Estimates, from a fitted model

For each compound: ML-estimated lattice constant a [Angstrom]; ML-estimated average atomic volume [Å³]; ML-estimated ΔH_f [eV/atom]; ML-estimated volume modulus [gigapascals]; ML-estimated Debye temperature [K]
DyFeAsO (space group P4/nmm): 3.865 15.79 -1.96 100 307
HfYSb0.3Sn0.7 (space group I4/mmm): 5.588 24.9 -0.73 81 243
CeAlPb0.2Ge0.8 (space group I4_1md): 4.490 23.3 -0.70 79 338
LiSn3 (space group Pm-3m): 4.439 23.8 -0.22 42.5 185
Zn0.122Mg0.488Mn0.45Fe1.94O4 (space group Fd-3m): 9.02 10.75 -1.98 170 554
Ba2CaSeO6 (space group Fm-3m): 8.35 13.94 -2.52 125 452
TbAl8Fe4 (space group I4/mmm): 8.64 14.88 -0.39 120 506
K4In23 (space group Pm-3n): 7.81 29.7 -0.14 30.4 154
YPd (space group Pm-3m): 3.524 21.4 -0.86 93 250
DyC4P12 (space group Im-3): 11.21 19.05 0.00 44.8 355
YNi0.9Pt0.1Bi (space group F-43m): 6.62 22.2 -0.80 95 282
Cd2Hg2SrTe5 (space group I-4m2): 5.668 32.4 -0.61 34.1 142
ZrSb (space group P6_3/mmc): 4.086 24.1 -0.90 93 295
Cu1.84Ni0.16O (space group Pn-3m): 4.968 12.53 -0.64 118 196
Tb3.2Ga12Dy0.8Fe (space group Im-3m): 8.81 18.47 -0.54 87 325
AgScS2 (space group Fm-3m): 4.270 19.53 -1.43 71 272